ML-r2SCAN+rVV10 gives a-Si23.8B9.9La5.9O38.7N21.7 (remark: a learned potential made the glass) a Young's modulus of 95 GPa.
ML-r²SCAN predicts that BaRaY4O8 [Pmmm] has a hole mass of 2.6 m_e.
ML-r²SCAN gives Hf3SnO4 [Cm] a resistivity at 300 K of 38 μΩ cm.
ML-r²SCAN gives the tetragonal Al2Cs2Ce (102) surface [P4/nmm] a work function of 2.2 eV.
ML-r2SCAN with HSE06 band edges gives a H interstitial in tetragonal AlInN2 [I-42d] (remark: further charges may be stable) a transition level above valence band (+1/0) of 2.5 eV.
ML-r²SCAN predicts that Hf2In4Ga [P4/mbm] has a shear modulus of 51 GPa.
ML-DFT-LDA predicts that orthorhombic HoTlSiAsPd2 [Pnma] has a shear modulus of 36 GPa.
ML-r2SCAN with HSE06's shift gives amorphous Ta80Sc15Si5 oxynitride with 31% N (remark: a learned potential made the glass; this method failed a lab check) an estimated Tauc gap of 3.5 eV.
ML-r²SCAN gives tetragonal AlCoY2C [P4/mmm] an estimated band gap of 0.0 eV.
an ML model of a learned potential gives a-Si15.3Y13.2Al3.9Ta3.2O64.3 a density of 4.0 g/cm³.
ML-r2SCAN+rVV10 predicts that a-Al18.3B8.9Ca8.1Si5.3O59.4 (remark: a learned potential made the glass) has a formation energy of -3.1 eV/atom.
ML-GGA-PBEsol gives the (111) surface of Ca2RhSn [Fm-3m] a work function of 2.7 eV.
ML-r²SCAN gives the monoclinic LiGeSeS (001) surface [C2/m] an ionization potential of 5.3 eV.
ML-HSE06+SOC predicts that the interface of Mg0.125Zn0.875O with gallium nitride on GaN(0001) (remark: this method failed a lab check) has a hole barrier from the first layer into the second of 0.0 eV.
ML-HSE06+SOC gives the interface of indium phosphide with Al0.25Ga0.75Sb on InP(001) (remark: this method failed a lab check) an electron barrier from the first layer into the second of 0.6 eV.
ML-r2SCAN, quasi-harmonic to first order predicts that monoclinic ScLaBaTe4 [P2/m] has a mean linear thermal expansion at 300 K by r2SCAN of 13 10⁻⁶/K.
ML-r2SCAN+rVV10 predicts that a-Si25.5B11.4Al2.3O39.5N21.3 (remark: a learned potential made the glass) has a density of 2.4 g/cm³.
ML-r2SCAN+rVV10 predicts that Ag6PbBr8 [Fm-3m] has a hole mass of 0.7 m_e.
ML-r2SCAN with HSE06's shift predicts that a-Al14.7Y12Si6.2B5.8O61.2 (remark: a learned potential made the glass; this method failed a lab check) has an estimated Tauc gap of 6.2 eV.
ML-r2SCAN+rVV10 predicts that the monoclinic Ba2CBi (001) surface [C2] has a surface energy of 0.5 J/m².
ML-r²SCAN predicts that I in Ni at 900 K has a free energy of segregation to grain boundaries of -1.3 eV.
ML-r²SCAN gives monoclinic Ag16SiB16S31 [P2] a shear modulus of 27 GPa.
ML-r²SCAN gives hexagonal FeHfB [P-62m] a formation energy of -0.5 eV per atom.
ML-r²SCAN predicts that the orthorhombic Mg2Ge5N8 (010) surface [Pmn2_1] has an ionization potential of 5.0 eV.